Neural-network predictions for known or invented materials (not first-principles results).

Calculations on HgPbF6 [P-1] with ML-r2SCAN shifted to the HSE06 gap yield an absorption coefficient at 589 nm from direct transitions of 0.0 per μm.
With ML-r2SCAN+rVV10 shifted to the HSE06 gap, we obtain for Rb14Sr4Ca7Zn7SiP18 [P1] an absorption coefficient at 589 nm from direct transitions of 1.7 per μm.
Calculations on K4CaGe3O9 [Ama2] with ML-r2SCAN shifted to the HSE06 gap yield an absorption coefficient at 589 nm from direct transitions of 0.0 per μm.
With ML-r2SCAN+rVV10 shifted to the HSE06 gap, we obtain for MgIn2Se2O2 [R-3m, No. 166] an absorption coefficient at 589 nm from direct transitions of 0.3 per μm.
Calculations on NaPbF3 [R3c, No. 161] with ML-r2SCAN shifted to the HSE06 gap yield an absorption coefficient at 589 nm from direct transitions of 0.0 per μm.
With ML-r2SCAN+rVV10 shifted to the HSE06 gap, we obtain for ZnGa2S2Se2 [P1, No. 1] an absorption coefficient at 589 nm from direct transitions of 0.0 per μm.
With ML-r2SCAN+U shifted to the HSE06 gap, we obtain for BiMnGaO5 [P-1, No. 2] an absorption coefficient at 589 nm from direct transitions of 0.0 per μm.
With ML-r2SCAN+U shifted to the HSE06 gap, we obtain for MgFe2TaO6 [P1, No. 1] an absorption coefficient at 589 nm from direct transitions of 0.1 per μm.
With ML-r2SCAN shifted to the HSE06 gap, we obtain for GaAlS3 [Pnma, No. 62] an absorption coefficient at 589 nm from direct transitions of 0.0 per μm.
With ML-r2SCAN shifted to the HSE06 gap, we obtain for Na2MgCdAs2 [P-4m2, No. 115] an absorption coefficient at 589 nm from direct transitions of 7.5 per μm.
With ML-r2SCAN shifted to the HSE06 gap, we obtain for Hf3Pd4Bi2Mg2 [I-42m, No. 121] an absorption coefficient at 589 nm from direct transitions of 54.3 per μm.
With ML-r2SCAN+rVV10 shifted to the HSE06 gap, we obtain for CsUCu2Cl8 [P-1, No. 2] an absorption coefficient at 589 nm from direct transitions of 4.0 per μm.
With ML-r2SCAN shifted to the HSE06 gap, we obtain for LaVN3 [P21/c] an absorption coefficient at 589 nm from direct transitions of 3.8 per μm.
With ML-r2SCAN+U shifted to the HSE06 gap, we obtain for BaCo(SiO3)2 [P-1] an absorption coefficient at 589 nm from direct transitions of 0.0 per μm.
With ML-r2SCAN+rVV10 shifted to the HSE06 gap, we obtain for (C6H18O2)Cl2 [P-1, No. 2] an absorption coefficient at 589 nm from direct transitions of 0.0 per μm.
With ML-r2SCAN+U shifted to the HSE06 gap, we obtain for GdNiB5O10 [P21/c, No. 14] an absorption coefficient at 589 nm from direct transitions of 0.0 per μm.
Calculations on H2K4Ca2O5 [Immm, No. 71] with ML-r2SCAN shifted to the HSE06 gap yield an absorption coefficient at 589 nm from direct transitions of 0.0 per μm.
With ML-r2SCAN shifted to the HSE06 gap, we obtain for K5RhO4 [C2/m] an absorption coefficient at 589 nm from direct transitions of 0.1 per μm.
Calculations on FrPb(SO3)F [P-6m2, No. 187] with ML-r2SCAN shifted to the HSE06 gap + SOC yield an absorption coefficient at 589 nm from direct transitions of 0.0 per μm.
Calculations on Tl2AgHgF8 [C2/m, No. 12] with ML-r2SCAN shifted to the HSE06 gap yield an absorption coefficient at 589 nm from direct transitions of 1.0 per μm.
Calculations on Tl2CdGeSe4 [Fdd2, No. 43] with ML-r2SCAN+rVV10 shifted to the HSE06 gap yield an absorption coefficient at 589 nm from direct transitions of 1.4 per μm.
Calculations on MgBe2AlP3 [P63, No. 173] with ML-r2SCAN+rVV10 shifted to the HSE06 gap yield an absorption coefficient at 589 nm from direct transitions of 0.1 per μm.
With ML-r2SCAN shifted to the HSE06 gap, we obtain for Ho2ZnS4 [Pnma] an absorption coefficient at 589 nm from direct transitions of 0.0 per μm.
Calculations on H3C7O2F [P-1, No. 2] with ML-r2SCAN+rVV10 shifted to the HSE06 gap yield an absorption coefficient at 589 nm from direct transitions of 0.0 per μm.